Crystal, Space group, Functional, Formation energy [eV/atom]
Cu₃ScTe₃, Imm2, ML-r2SCAN+rVV10, -0.49